formula; functional; n-type SBH [eV]
interface between TiAl(101) and WO3(001) (monoclinic tungsten trioxide structure); ML-r²SCAN+rVV10 with HSE06 band edges; -0.02
interface between NiAl(110) and SiO2(101) (α-cristobalite structure); ML-r²SCAN+rVV10 with HSE06 band edges; 3.93
interface between Nb(110) and MgF2(100) (rutile structure); ML-r²SCAN+rVV10 with HSE06 band edges; 2.48
interface between Ag(111) and CeO2(111) (fluorite structure); ML-r²SCAN+rVV10 with HSE06 band edges; 0.84
interface between CuZn(110) and HfSiO4(101) (zircon structure); ML-r²SCAN+rVV10 with HSE06 band edges; 3.51
interface between Hf(0001) and YPO4(100) (zircon structure); ML-r²SCAN+rVV10 with HSE06 band edges; 2.92
interface between Cr(110) and BaO-terminated BaTiO3(001) (cubic perovskite structure); ML-r²SCAN+rVV10 with HSE06 band edges; 0.37
interface between Tl(0001) and KCl(001) (rock salt structure); ML-r²SCAN+rVV10 with HSE06 band edges; 2.54
Sn(100) on MgF2(110) (rutile structure); ML-r²SCAN+rVV10 with HSE06 band edges; 2.65
interface between Co(0001) and Si3N4(10−10) (α-silicon nitride structure); ML-r²SCAN+rVV10 with HSE06 band edges; 3.98
interface between Ru(0001) and YF3(111) (β-YF3 structure); ML-r²SCAN+rVV10 with HSE06 band edges; 4.17
interface between V(110) and Nb2O5(100) (B-type pentoxide structure); ML-r²SCAN+rVV10 with HSE06 band edges; 0.36